Machine-learning estimates, not calculations

| Crystal | Symmetry | System | Functional | Remark | Result |
|---|---|---|---|---|---|
| monoclinic hafnium oxide | - | Ag incorporated on the Hf sublattice complexed with Al incorporated on the Hf sublattice | surrogate DFT-HSE06 | shallow levels aren't counted | acceptor ionization energy (-/0) 1.03 eV |
| diamond cubic Si | Fd-3m | Ag on Si's site next to Au on Si's site | ML-DFT-HSE06 | - | binding energy of the complex for Ag_Si^- + Au_Si^- -> (Ag_Si-Au_Si)^2- (positive if bound) 1.45 eV |